Machine-learning estimates, not calculations

The Mo-Li pair ($\mathrm{Mo_{Al}}$–$\mathrm{Li_{i}}$) in AlN was studied in estimated HSE06 (remark: shallow levels aren't counted), where its (2+/+) CTL above the VBM equals 2.64 eV.

Within estimated HSE06, the Ag-Te pair ($\mathrm{Ag_{Si}}$–$\mathrm{Te_{Si}}$) in Si is found to have a complex binding energy (neutral defects, > 0 is attractive) of 2.28 eV.